In2GeS4 (Aem2); ML-r2SCAN+rVV10; effective mass of holes 0.86 mₑ